Approximate values from a learned model (not first-principles results).

- CaO6PdSe2 in #65, T = 300 K: ML-r2SCAN meta-GGA phonon thermal conductivity of the isotopically pure crystal 5.1 W/mK
- Ia-3 yttrium oxide (110)/P-3m1 lanthanum oxide (0001) interface: ML-r2SCAN+rVV10 with HSE06 band edges valence band offset of the film with respect to the substrate -0.36 eV
- Au8CrGe15Se8 in #1: ML-r2SCAN meta-GGA shear elastic modulus 19.5 GPa
- Pnma tin selenide (100)/Pm-3m barium stannate (110) interface, lattice match 2: ML-r2SCAN+rVV10 with HSE06 band edges valence band offset of the film with respect to the substrate 2.74 eV
- Mg2Mn in #63: ML-r2SCAN meta-GGA free-carrier plasma frequency 3.62 eV
- Se7TeZn8 in #216, tantalum on the tellurium site: ML-r2SCAN with HSE06 band edges (remark: further charges may be stable) ε(0/−) − E_v 1.24 eV
- PtRh2SbSi2Zn18 in #164: ML-r2SCAN meta-GGA formation energy per atom -0.15 eV atom⁻¹
- Al11CoPd3Sc2V3 in #7: ML-r2SCAN meta-GGA formation energy per atom -0.54 eV atom⁻¹
- GaHfPo in #187: ML-HSE06 hybrid DFT estimated E_g 0.00 eV
- AsHgP(1 0 0) in #33: ML-r2SCAN meta-GGA γ_surf 0.27 J m⁻²
- Cu3Se4V in #215, hydrogen interstitial, Δμ at the growth limit of lowest defect ΔH_f: ML-r2SCAN with HSE06 band edges (remark: further charges may be stable) formation energy for E_F in the middle of the band gap 1.85 eV
- I41md niobium phosphide (001) contact to R3m IGZO(11-20): ML-r2SCAN+rVV10 with HSE06 band edges (remark: this method failed a lab check) φ_Bn -0.08 eV
- Al0.1875Ga0.8125N/In0.0625Al0.9375N interface, pseudomorphic on GaN(10−10): ML-HSE06 + SOC (remark: this method failed a lab check) valence band offset of the first layer with respect to the second layer 0.43 eV
- AgMg(110) in contact with Pt-terminated delafossite-type PtCoO2(0001): ML-r2SCAN+rVV10 (remark: this method failed a lab check) ideal work of separation (W_sep) 4.50 J m⁻²
- C18H17NO4 in #88: ML-r2SCAN+rVV10 effective mass of electrons 8.5 m₀
- melt-quenched amorphous Ga–Ge–As (8 at.% Ga, 56 at.% Ge and 36 at.% As): an ML model of a learned potential density (d) 4.88 g cm⁻³
- rhodium germanide deposited on diamond(100): ML-r2SCAN with HSE06 band edges (remark: this method failed a lab check) φ_Bn 4.62 eV
- BaMnS3Zn in #63: ML-HSE06 hybrid DFT estimated E_g 2.80 eV
- Lu6WO12 in R-3, (10-14) surface, from the bulk band edges: ML-r2SCAN meta-GGA VBM depth below vacuum 5.90 eV
- Ho2Te3 in #70, tellurium interstitial, Δμ at the growth limit of lowest defect ΔH_f: ML-r2SCAN+rVV10 with HSE06 band edges (remark: further charges may be stable) formation energy for E_F in the middle of the band gap 1.70 eV
- melt-quenched amorphous germanium aluminum oxide (Al/(Ge+Al) = 0.45): an ML model of a learned potential density (d) 3.29 g cm⁻³
- melt-quenched amorphous Ge–Si–Te (66 at.% Ge, 20 at.% Si and 14 at.% Te): ML-HSE06 hybrid DFT (remark: a learned potential made the glass) estimated band gap (tail states excluded) 1.53 eV
- P63/mmc holmium(0001) on P63/m silicon nitride (0001): ML-r2SCAN+rVV10 (remark: this method failed a lab check) separation work 3.98 J m⁻²
- amorphous SiO2/HfO2 with an oxide layer of 75% P and 25% Rb: ML-r2SCAN meta-GGA (remark: a learned potential made the glass; this method failed a lab check; the HfO2 is largely crystalline) threshold voltage shift -0.977 V